Machine-learning estimates, not calculations

film of monoclinic NbAs<sub>2</sub>(001) on marcasite-type NiSb<sub>2</sub>(010)
functional: estimated r2SCAN+rVV10
interfacial work of separation: 1.85 J/m²

film of tetragonal AgAlS<sub>2</sub>(101) on cubic MgAl<sub>2</sub>O<sub>4</sub>(100)
functional: estimated r2SCAN+rVV10
interfacial work of separation: 1.98 J/m²